# A fitted model's guesses for possibly hypothetical materials (not simulated directly)

Crystal & Space group & Method & Result \\
\hline
tetragonal AlInMgS4 & I-4, #82 & ML-r2SCAN+rVV10 & hole density of states mass 5.9 m_e \\
trigonal ZrNa2F6 & P-3, #147 & ML-r2SCAN+U and HSE06 & ionic permittivity 6.4 \\
monoclinic MgSeO3 & P21, #4 & ML-DFT-r2SCAN & vibrational free energy (200 K) 59.3 meV/atom \\
rhombohedral AlZn2RhTi4 & R-3m, #166 & ML-DFT-r2SCAN & resistivity times mean free path along best axis 26.1 ×10⁻¹⁶ Ω m² \\